Estimated by a model fitted to DFT

| Formula | Functional | Remark | W_sep [J/m^2] |
|---|---|---|---|
| ZrMo2(111)/MgB9N(0001) junction | ML-r2SCAN+rVV10 | this method failed a lab check: work of separation | 5.7 |
| InGaSb2(100) [zincblende (110)]/ilmenite-type CaSnO3(10-14) junction | ML-r2SCAN+rVV10 | - | 0.7 |
| C2/m TaSb2(001) on I4/mmm Bi2O2Te(112) | ML-r2SCAN+rVV10 | this method failed a lab check: work of separation | 2 |
| TbAs(100)/fcc Co(100) junction | ML-r2SCAN+rVV10 | - | 2.5 |
| PbTe(100)/Ca4Sb2O(001) junction | ML-r2SCAN+rVV10 | - | 0.9 |
| P63/mmc AuSn(0001) on R-3c Ga2O3(01-12) | ML-r2SCAN+rVV10 | this method failed a lab check: work of separation | 0.9 |
| Pt2Si(101)/CrB(111) junction | ML-r2SCAN+rVV10 | - | 2.9 |